Estimates, from a fitted model

For each compound: ML-estimated volume per atom [Å³ per atom]; ML-estimated modulus of rigidity [GPa]; ML-estimated thermal conductivity [W m⁻¹ K⁻¹]; ML-estimated incompressibility [GPa]; ML-estimated enthalpy of formation [eV/atom]
Fe7Ce3Sb4: 18.80 42.5 3.21 90 -0.49
Cs3AsSe3: 39.4 6.5 0.52 13 -1.1
SrCuPO4Br: 15.04 29.7 2.54 62 -2.4
Bi3S2BrO11: 14.45 28.3 1.04 66 -1.4
FeRbH4Se2Cl3: 19.62 9.4 1.07 18 -0.9
monoclinic AgLa2P2O (C2/m): 20.8 42.6 1.71 90 -1.9
Ta0.5Hf0.5N0.95O1.05: 11.43 118 3.90 240 -2.4
Ru5Co9Sm2: 14.12 60 13.5 160 -0.08
Dy4Ge2O7Se3: 15.69 51 2.21 110 -2.8
OBr: 22.1 5.8 2.15 9 -0.07
HoBa2PO6: 14.05 75 2.86 140 -3.4
monoclinic CuH6AuF5N3O (P2_1/c): 10.58 8.4 1.07 18 -0.8
tungsten(VI) oxytetrabromide: 27.3 9.2 1.00 16 -1.0
NaSc3P2Se10: 24.8 17.4 1.42 33 -1.1
rhombohedral ZnSr2C6N6O6 (R-3): 12.08 23.2 2.46 48 -1.1
Zr4LuTe5O4: 21.8 28.7 2.40 46 -2.3
Na2La12S8I12O17: 24.3 20.7 1.54 42 -2.5
Cu4La5I4Cl2O4: 23.6 20.4 1.44 36 -2.2
FeNdGe: 19.83 40.1 3.55 80 -0.59
NiRb2H20Se2O18: 10.67 10.2 0.98 22 -1.1
H10SIN2OF5: 10.90 5.9 0.78 14 -1.0
Mo3ZnCaO8: 11.44 70 3.88 160 -2.2
FeNaP2H2O6: 11.72 26.3 2.14 48 -1.9
Ti5O2: 13.06 75 5.3 180 -1.7
Sc2B2Ir5Ru: 13.29 129 11.7 280 -0.72
FeSrCsF6: 17.48 16.2 1.48 33 -3.2
NaNi2Te2: 21.4 14.3 6.5 39 -0.42
La4Fe2O9: 14.99 52 3.73 130 -3.1
TiSrTeO6: 13.71 47.4 3.90 100 -2.5
H7AuC6O4: 10.39 7.0 2.42 13 -0.37
hexagonal Sc3Ba2Si (P6_3/mmc): 30.6 20.6 1.43 36 -0.40
Sr2V3Mg2KO12: 13.38 44.6 2.43 80 -2.9